At the ML-r²SCAN level, amorphous Zn49In18Sn17Al16 oxide (remark: a learned potential made the glass) shows a static dielectric constant of 13.4.
At the ML-r²SCAN level, amorphous Si46Ge26La15Hf13 oxide (remark: a learned potential made the glass) shows a static dielectric constant of 8.5.
At the ML-r²SCAN level, C70Te30 glass (density 2.342 g/cm³) (remark: a learned potential made the glass) shows a static dielectric constant of 15.5.
According to ML-r²SCAN, Ga2O3-ZnO-La2O3-MgO glass (molar ratio 29.9:48.2:16.1:5.8) (remark: a learned potential made the glass) has a static dielectric constant of 15.1.
According to ML-r²SCAN, amorphous Hf55W35P10 oxide (remark: a learned potential made the glass) has a static dielectric constant of 12.1.
At the ML-r²SCAN level, amorphous Zn50Hf23Ga17W10 oxide (remark: a learned potential made the glass) shows a static dielectric constant of 14.9.
At the ML-r²SCAN level, Hf0.58Al0.42O0.7N0.73 glass (remark: a learned potential made the glass) shows a static dielectric constant of 18.5.
According to ML-r²SCAN, Mg39Se30As23Te8 glass (remark: a learned potential made the glass) has a static dielectric constant of 12.6.